Estimates for ideal, clean interfaces

Crystal  Theory  Remark  Work of separation [J/m²]
Pm-3m HfRu(110) on top of I4122 CdAs2(100)  ML-predicted r2SCAN+rVV10  this method failed a lab check: work of separation  2.5
P63/mmc Ti2AlC(0001) on top of I-42d AgInTe2(001)  ML-predicted r2SCAN+rVV10  this method failed a lab check: work of separation  3
P4/mmm FeNi(101) on Pmmn TaNi3(001)  ML-predicted r2SCAN+rVV10  -  4.8
P63/mmc CuS(0001) on P-3m1 MgO2H2(0001)  ML-predicted r2SCAN+rVV10  this method failed a lab check: work of separation  0.4
Pmmn Cu3Al(100) on top of P63/mmc Zr(0001)  ML-predicted r2SCAN+rVV10  -  3.6
P63/mmc Ti2GaC(0001) on top of Cmce Ga(111)  ML-predicted r2SCAN+rVV10  -  3.6
I41md TaP(103) on top of Ama2 Sr2SnS4(010)  ML-predicted r2SCAN+rVV10  this method failed a lab check: work of separation  0.6
Fm-3m NdSe(100) on P63/mmc Ti(10-11)  ML-predicted r2SCAN+rVV10  -  2.1
Pbam Ru5Si3(100) on top of Cmcm Zr3AlN(001)  ML-predicted r2SCAN+rVV10  -  4.4
B-terminated aluminium diboride-structured ZrB2(0001)–Rh(001) interface  ML-predicted r2SCAN+rVV10  this method has passed no lab check, and failed one on pairs that react  5.8
Fd-3m Ge(110) on Pna21 ZnGeN2(010)  ML-predicted r2SCAN+rVV10  -  2.1
P6/mmm ThNi2(0001) on Pnma Co2Si(100)  ML-predicted r2SCAN+rVV10  -  4.6
Fm-3m Pt(110) on top of Fd-3m ZrW2(110)  ML-predicted r2SCAN+rVV10  -  7
rock salt-structured TaC(110)–Be(0001) interface  ML-predicted r2SCAN+rVV10  this method has passed no lab check, and failed one on pairs that react  4
P42/mnm IrO2(110) on top of Pnma Co2Si(100)  ML-predicted r2SCAN+rVV10  -  3.5
calcium hexaboride-structured YB6(111)–Sr(001) interface  ML-predicted r2SCAN+rVV10  this method has passed no lab check, and failed one on pairs that react  1.3